Learned estimates of DFT results for real and hypothetical materials

Calculations on the (101) face of Ti2Si (space group P2/m, monoclinic) with ML-r2SCAN meta-GGA yield a WF of 3.88 eV.
With ML-r2SCAN meta-GGA, we obtain for the (112) face of YPd2S2 (space group I4/mmm, tetragonal) a WF of 4.69 eV.
With ML-r2SCAN meta-GGA, we obtain for the (111) face of Ti2Co2Ge2N (space group C2/m, monoclinic) a WF of 4.27 eV.
With ML-r2SCAN meta-GGA, we obtain for the (210) face of ErMgZn (space group Pnma, orthorhombic) a WF of 3.69 eV.
With ML-r2SCAN+rVV10, we obtain for the (10-11) face of AcZn3 (space group P63/mmc, hexagonal) a WF of 3.47 eV.
With ML-DFT (PBEsol), we obtain for the (10-10) face of Mn6IrNi (space group P31m, trigonal) a WF of 4.54 eV.
With ML-DFT (PBEsol), we obtain for the (11-20) face of Zr5IrGe3 (space group P63/mcm, hexagonal) a WF of 3.97 eV.
With ML-r2SCAN+rVV10, we obtain for the (0001) surface of KEuS2 (space group R-3m) a WF of 2.08 eV.